# Approximate values from a learned model for possibly hypothetical materials

formula	theory	remark	electron barrier [eV]
single-layer MoSSe (S side down) on an Au(100) electrode	ML-r2SCAN+rVV10 with HSE06 band edges	this method failed a lab check	0.5
single-layer h-BN on a PtTe₂ electrode	ML-r2SCAN+rVV10 with HSE06 band edges	this method failed a lab check	3.2
single-layer Sb₂Te₃ on an IrO₂(110) electrode	ML-r2SCAN+rVV10 with HSE06 band edges	this method failed a lab check	0.1
single-layer GaS on a Fe(110) electrode	ML-r2SCAN+rVV10 with HSE06 band edges	this method failed a lab check	0.7
single-layer BiOI on a Re(101̄0) electrode	ML-r2SCAN+rVV10 with HSE06 band edges	this method failed a lab check	-0.5
single-layer MoSSe (Se side down) on a VSe₂ electrode	ML-r2SCAN+rVV10 with HSE06 band edges	this method failed a lab check	1.4
single-layer GaS on an Al(100) electrode	ML-r2SCAN+rVV10 with HSE06 band edges	this method failed a lab check	0.8
single-layer PdS₂ on a CoSi₂(111) electrode	ML-r2SCAN+rVV10 with HSE06 band edges	this method failed a lab check	0.8
single-layer MoSi₂N₄ on a Co(101̄0) electrode	ML-r2SCAN+rVV10 with HSE06 band edges	this method failed a lab check	0.0
single-layer WS₂ on a Nb₂CS₂ electrode	ML-r2SCAN+rVV10 with HSE06 band edges	this method failed a lab check	1.8
single-layer WSSe (S side down) on a Ru(101̄1) electrode	ML-r2SCAN+rVV10 with HSE06 band edges	this method failed a lab check	0.7
single-layer Bi₂Te₃ on a ZrC(100) electrode	ML-r2SCAN+rVV10 with HSE06 band edges	this method failed a lab check	-0.8
monolayer MoSe2 on HfSiS	ML-r2SCAN+rVV10 with HSE06 band edges	this method failed a lab check	1.0
monolayer SnO on Rh(100)	ML-r2SCAN+rVV10 with HSE06 band edges	this method failed a lab check	2.1
single-layer BiOI on a Cd(0001) electrode	ML-r2SCAN+rVV10 with HSE06 band edges	this method failed a lab check	-0.5
single-layer WSi₂N₄ on an IrTe₂ electrode	ML-r2SCAN+rVV10 with HSE06 band edges	this method failed a lab check	2.0
single-layer BiOI on a RhTe₂ electrode	ML-r2SCAN+rVV10 with HSE06 band edges	this method failed a lab check	0.2
single-layer PtSe₂ on a CuZn(110) electrode	ML-r2SCAN+rVV10 with HSE06 band edges	this method failed a lab check	0.9
monolayer BiOBr on PdBi2	ML-r2SCAN+rVV10 with HSE06 band edges	this method failed a lab check	-0.4
single-layer Bi₂Se₃ on a 1T-TaS₂ electrode	ML-r2SCAN+rVV10 with HSE06 band edges	this method failed a lab check	-0.2
single-layer BiOCl on a Mg(101̄0) electrode	ML-r2SCAN+rVV10 with HSE06 band edges	this method failed a lab check	-0.5
monolayer SnS on VN(100)	ML-r2SCAN+rVV10 with HSE06 band edges	this method failed a lab check	0.6
single-layer SnO on a Sb(0001) electrode	ML-r2SCAN+rVV10 with HSE06 band edges	this method failed a lab check	1.9
single-layer MoS₂ on a Cr(110) electrode	ML-r2SCAN+rVV10 with HSE06 band edges	this method failed a lab check	0.8
single-layer ZrS₂ on a TiS₂ electrode	ML-r2SCAN+rVV10 with HSE06 band edges	this method failed a lab check	0.9
single-layer ZrNCl on a Pd(100) electrode	ML-r2SCAN+rVV10 with HSE06 band edges	this method failed a lab check	0.2
single-layer arsenene on a MoSi₂(110) electrode	ML-r2SCAN+rVV10 with HSE06 band edges	this method failed a lab check	0.7
monolayer WSi2N4 on CoSi2(111)	ML-r2SCAN+rVV10 with HSE06 band edges	this method failed a lab check	1.9
single-layer InSe on a Cu(111) electrode	ML-r2SCAN+rVV10 with HSE06 band edges	this method failed a lab check	0.2
single-layer WSe₂ on a NiTe₂ electrode	ML-r2SCAN+rVV10 with HSE06 band edges	this method failed a lab check	1.1
single-layer WSe₂ on a Zn(101̄0) electrode	ML-r2SCAN+rVV10 with HSE06 band edges	this method failed a lab check	0.9
monolayer MoTe2 on Ga(010)	ML-r2SCAN+rVV10 with HSE06 band edges	this method failed a lab check	0.6